Estimates, from a fitted model

ML-estimated band gap [eV]
Dy₀.₉₂Lu₀.₀₈VO₄ (I4₁/amd, tetragonal): 3.71
Fe₀.₅Al₁.₅O₃: 2.94
RbSbHgS₃ (Cmcm, orthorhombic): 2.19
Mg₀.₉₇Ga₁.₈₈Al₀.₁O₄: 5.55
NdCsSe₂: 2.95
Cd0.9Bi0.1O: 2.51
Ir₂Se₉Cl₆: 1.60
MgNb2Ni2Se11: 0.65
K₃Mo₂P₃S₁₂: 1.89
LiBi₃(FO₂)₂: 3.34
P₀.₄Se₄BAs₀.₆: 1.86
CaCo₂(AsO₄)₂: 3.09
HfNi₆P₄S₁₈: 1.75
Na₂Co₂GeSe₆: 1.29
HfS₄Sn (Cmc2₁, orthorhombic): 1.87
Sr₁.₂₃La₀.₇₇FeBiO₆: 1.71